A fitted model's guesses for possibly hypothetical materials (not simulated directly).

| Compound | Symmetry | Method | Position of the reflectivity dip [nm] |
|---|---|---|---|
| RuBe₄Zn | F4̄3m | ML-DFT-r2SCAN | 485 |
| Ba₂NiGa₃ | Fmmm | ML-DFT-r2SCAN | 457 |